Neural-network predictions for possibly hypothetical materials (not first-principles results):

Rb3GaHg2BrF9 (P-1) / ML-DFT-r2SCAN / energy separation between the two lowest conduction bands 2.44 eV